compound  space group  functional  formation energy from the elements [eV atom⁻¹]
ScHfZr2N4  P2/m, no. 10  ML-r2SCAN  -2.02
MnBi2IrS4O4  Fmmm, no. 69  ML-r2SCAN  -0.94
Al2PdBi2  Imm2, no. 44  ML-r2SCAN+rVV10  -0.16
Sc3PtHf2  I4/m, no. 87  ML-r2SCAN  -0.41